Cu7HgW8O32 (space group C2, no. 5) by ML-r2SCAN+U → magnetization 0.02 T
AgTa2Co3 (space group P4/mmm) by ML-r2SCAN meta-GGA → max. atomic-sphere spin moment ms 1.4 Bohr magnetons
NaCaP3S9 (space group P-1, no. 2) by ML-r2SCAN meta-GGA → transverse acoustic velocity 2.0 km/s
Fe6CoPt3Rh2 (space group P4/nmm, no. 129) by ML-r2SCAN meta-GGA → V/N 13 Å3/atom
rhombohedral Sb(0001) on hexagonal CuI(10-10) by ML-r2SCAN+rVV10 → shortest interfacial contact distance 2.5 angstrom
Hf4PdPt3 (space group Pm, no. 6) by ML-r2SCAN meta-GGA → interband contribution to ε2 at 2 eV 18
MnSnAs (space group P21/c) by ML-r2SCAN meta-GGA → ħω_p (intraband, unscreened) 3.0 eV
NaB3O5 (sodium triborate) (space group P212121, no. 19) by ML-r2SCAN meta-GGA → maximum longitudinal g coefficient 65 mV m/N